Compound & Symmetry & System & Method & Remark & Result \\
\hline
La2AsBr2 (2L) & - & - & ML-r2SCAN+rVV10 & this method failed a lab check & work of separation 0.203 J m⁻² \\
Bi3V gate electrode on alumina & - & - & ML-r2SCAN & a learned potential made the glass; this method failed a lab check & WF_eff 4.34 eV \\
amorphous N45Si40Hf15 oxynitride with 54% N & - & - & ML-r2SCAN+rVV10 & a learned potential made the glass & density ρ 4.67 g/cm3 \\
melt-quenched amorphous 41.4WO3·28.7SnO2·14.9In2O3·14.9SiO2 & - & - & ML-r2SCAN+rVV10 & a learned potential made the glass & density ρ 5.96 g/cm3 \\
YZrF7 & P21 & - & ML-r2SCAN & - & electron effective mass 4.9 mₑ \\
FeRu3Al2 & Cmmm & - & ML-r2SCAN & - & shear modulus 125 GPa \\
C13H17N3OS & P-1 & - & ML-r2SCAN+rVV10 & - & electron effective mass 5.9 mₑ \\
Sn8TeO7 & Pnma & - & ML-r2SCAN+rVV10 & - & hole eff. mass 0.84 mₑ \\
GeSiB5 & Cm & (010) slab, from the bulk band edges & ML-HSE06 & - & VBM depth below vacuum 5.76 eV \\
BaRuO3 & P21/m & (001) slab, from the bulk band edges & ML-r2SCAN & - & VBM depth below vacuum 4.32 eV \\
interface of In0.375Ga0.625As0.125Sb0.875 with MgTe0.75S0.25, (110) orientation, at the in-plane lattice constant of InAs & - & - & ML-HSE06 with spin–orbit coupling & this method failed a lab check & E_v(first layer) - E_v(second layer) 1.59 eV \\
NaInAs2O7 & C2/c & - & ML-HSE06 & - & formation energy from the elements -1.55 eV per atom \\
Sr3Ca3AlZn2 & P3m1 & - & ML-r2SCAN & - & plasma frequency ω_p 2.38 eV \\
Ca5Ge3O11 & P-1 & nitrogen substituting for oxygen & ML-HSE06 & further charges may be stable & transition level ε(-/0) measured from the VBM 1.56 eV \\
Sc2Bi6Te3PS3 & C2 & - & ML-r2SCAN+rVV10 & - & average linear thermal expansion coefficient at 300 K 14.6 ppm/°C \\
Y2Rh3InCd2 & P-4m2 & (113) slab & ML-r2SCAN+rVV10 & - & surface energy per unit area 1.45 J m⁻² \\